CaZn₂(011) surface [Imma, orthorhombic]
functional: ML-DFT-r2SCAN
tensile surface stress averaged over directions: 0.56 N/m

MnTi₃Al₂(001) surface [Cmmm, orthorhombic]
functional: ML-DFT-r2SCAN
tensile surface stress averaged over directions: 1.76 N/m

ScIn₃Pt₃Rh₃(110) surface [Fm3̄m, cubic]
functional: ML-DFT-r2SCAN
tensile surface stress averaged over directions: 3.12 N/m

LiSr₃Tl(001) surface [Pmmn, orthorhombic]
functional: ML-DFT-r2SCAN
tensile surface stress averaged over directions: 0.31 N/m

Li₃RuO₄(111̄) surface [P2/c, monoclinic]
functional: ML-DFT-r2SCAN
tensile surface stress averaged over directions: 0.99 N/m

PdRh(110) surface [Pm3̄m, cubic]
functional: ML-DFT-r2SCAN
tensile surface stress averaged over directions: 1.96 N/m

SrCaGe(101) surface [Pnma, orthorhombic]
functional: ML-DFT-r2SCAN
tensile surface stress averaged over directions: 0.23 N/m

Ho₂Ni₂Zn(151) surface [Cmmm, orthorhombic]
functional: ML-DFT-r2SCAN
tensile surface stress averaged over directions: 1.13 N/m

K₂Hf(OH)₆(101̄1) surface [R3̄, rhombohedral]
functional: ML-r2SCAN+rVV10
tensile surface stress averaged over directions: 0.09 N/m

gadolinium disulfide (GdS₂) [C2/m, monoclinic], (510) facet
functional: ML-DFT-r2SCAN
tensile surface stress averaged over directions: 0.87 N/m

Na(NH₃)₂NH₂(010) surface [C222₁, orthorhombic]
functional: ML-r2SCAN+rVV10
tensile surface stress averaged over directions: 0.12 N/m

Pd₂MnSnSe₄(102) surface [I4̄2m, tetragonal]
functional: ML-DFT-r2SCAN
tensile surface stress averaged over directions: 0.71 N/m

AgZnAsS₃(101̄) surface [Cc, monoclinic]
functional: ML-r2SCAN+rVV10
tensile surface stress averaged over directions: 0.09 N/m

HfMnAs₂(0001) surface [P3̄m1, trigonal]
functional: ML-DFT-r2SCAN
tensile surface stress averaged over directions: -0.16 N/m

K₂Zr(SeO₃)₂F₂(021) surface [Cmce, orthorhombic]
functional: ML-DFT-r2SCAN
tensile surface stress averaged over directions: 0.26 N/m

GaSn₃O₈(010) surface [Cm, monoclinic]
functional: ML-r2SCAN+U
tensile surface stress averaged over directions: 1.01 N/m

C₆H₄Cl₅NSTe₂(121̄) surface [P1̄, triclinic]
functional: ML-r2SCAN+rVV10
tensile surface stress averaged over directions: 0.02 N/m

CuMg₆(111) surface [Cmcm, orthorhombic]
functional: ML-DFT-r2SCAN
tensile surface stress averaged over directions: 0.89 N/m

BaAlON(010) surface [Pca2₁, orthorhombic]
functional: ML-DFT-r2SCAN
tensile surface stress averaged over directions: 0.62 N/m

K₈PaO₆(0001) surface [R3̄, rhombohedral]
functional: ML-r2SCAN+rVV10
tensile surface stress averaged over directions: 0.05 N/m

Ag₃GeSe₂S₂(111̄) surface [C2, monoclinic]
functional: ML-r2SCAN+rVV10
tensile surface stress averaged over directions: 0.15 N/m

LaIr₄In₂(101) surface [I4/mmm, tetragonal]
functional: ML-DFT-r2SCAN
tensile surface stress averaged over directions: 2.09 N/m

BaCo₂Au(0001) surface [R3̄m, rhombohedral]
functional: ML-DFT-r2SCAN
tensile surface stress averaged over directions: 0.46 N/m

CuMn₂S₃(110) surface [Ibam, orthorhombic]
functional: ML-r2SCAN+rVV10
tensile surface stress averaged over directions: 0.22 N/m